- BaSr3Al6Ge2 (R3), (0001) face: ML-DFT-r2SCAN surface energy 0.70 J/m²
- ZnGa2SnN4 (Pc): ML-HSE06 with spin-orbit coupling where it matters, averaged at 300 K, over all directions mean hole mass in HSE06 1.19 mₑ